ML estimates for real and hypothetical materials (not calculations).

ML-DFT-r2SCAN run on BeCd3O4 (Pmn21) (remark: without LO-TO splitting) finished: top zone-centre optical mode = 701 cm⁻¹
ML-r²SCAN+rVV10 run on BL Mg2Ga2Se5 (remark: this method failed a lab check) finished: work of separation = 0.25 J/m²
ML-DFT-r2SCAN run on Tl3NbSe4 (I-43m) finished: modulus of rigidity = 6 GPa
ML-DFT-r2SCAN run on RbNaLiTlF6 (I4122) finished: formation energy = -2.6 eV atom⁻¹
ML-DFT-r2SCAN run on TbNi3Cu2 (P6/mmm), (0001) surface finished: vacuum work function = 4.3 eV
ML-DFT-r2SCAN run on BaBiO4Rb (P4/nmm) finished: bulk elastic modulus = 70 GPa
ML-r²SCAN+rVV10 run on LuRbTe2 (R-3m), (0001) surface finished: ionisation energy = 1.6 eV
ML-DFT-r2SCAN run on ReO2F3 (P-3m1) finished: Tr(κL)/3 of the isotopically pure material at room temperature (BTE, r2SCAN functional) = 1.1 W m⁻¹ K⁻¹
ML-r²SCAN+rVV10 with HSE06 band edges run on monolayer Bi2Te3 on Pt(110) (remark: this method failed a lab check) finished: electron barrier height = -0.4 eV
ML-DFT-r2SCAN run on O32Ti7Zn16Zr (C2/m) finished: ε∞ (r2SCAN) = 4.9
ML-DFT-r2SCAN run on CoPtScZr3 (P3) finished: formation energy = -0.5 eV atom⁻¹
ML-r²SCAN+rVV10 run on S3TeW2 (Imm2) finished: modulus of rigidity = 36 GPa
ML-r²SCAN+rVV10 run on ML antimonene in contact with TaC(100) finished: energy per unit area to separate the interface into unrelaxed slabs = 0.9 J/m²
ML-r²SCAN+rVV10 run on ML SnS in contact with Fe(110) finished: energy per unit area to separate the interface into unrelaxed slabs = 3.1 J/m²
ML-DFT-r2SCAN run on C8Ca16Ga7Mn7PdSn (P4/mmm) finished: free-carrier plasma frequency = 2.1 eV
ML-DFT-r2SCAN run on VAu2 on Ga2AsSb(110) finished: interface energy per unit area = 0.6 J/m²
ML-r²SCAN and r²SCAN+rVV10 run on KBiMoSe4 (P-6m2) finished: ε_inf = 10
ML-DFT-r2SCAN run on amorphous Si-Al-Y-O (cation ratio Si:Al:Y = 41:36:23) (remark: a learned potential made the glass) finished: form. energy = -3.2 eV atom⁻¹
ML-r²SCAN+rVV10 with HSE06 band edges run on I-42d AgAlS2(101) on I41/amd CaCrO4(110), fit 2 finished: band offset VBM(AgAlS2) − VBM(CaCrO4) = 2.6 eV
ML-DFT-HSE06 run on O9Re2V (Cmc21) finished: estimated Eg = 3.2 eV
an ML model of a dielectric-dependent hybrid + spin-orbit coupling run on SrZr0.75Hf0.25O3/LaScO3 on NaSbO3(001) (remark: this method failed a lab check) finished: band offset VBM(SrZr0.75Hf0.25O3) − VBM(LaScO3) = -0.5 eV
ML-DFT-r2SCAN run on Ag2In2SiTe6 (Cc) finished: bulk elastic modulus = 29 GPa
ML-DFT-HSE06 run on O20Sn7Ti3 (Cmmm), antimony substitutional on tin (SbSn) (remark: further charges may be stable) finished: ε(0/+1) − Ev = 3.1 eV
ML-DFT-r2SCAN run on NTeTi3 (P1) finished: formation energy = -1.1 eV atom⁻¹